Output of a DFT surrogate for real and hypothetical materials (not first-principles results).

formula & theory & remark & conduction-edge offset (Hf$_{0.9}$Si$_{0.1}$O$_2$ minus WS$_2$) [eV] \\
\hline
amorphous Hf0.9Si0.1O2 on monolayer WS2 & ML-r²SCAN with hybrid band edges & a learned potential made the glass; this method failed a lab check & 1.9 \\